Estimated by a model fitted to DFT

* P4/nmm ZrSiS(001) on Pm-3m NbIr3(110): estimated r²SCAN+rVV10 ideal work of separation 2.4 J/m2
* SrNb₄O₆(001) with an Ir₃Ge₇(110) overlayer: estimated r²SCAN+rVV10 ideal work of separation 1.38 J/m2
* KZnF₃(110) with an YPO₄(110) overlayer: estimated r²SCAN+rVV10 ideal work of separation 0.82 J/m2
* TiAlN₂(001) [rock salt (100)] with a ZrSiSe(001) overlayer: estimated r²SCAN+rVV10 ideal work of separation 1.19 J/m2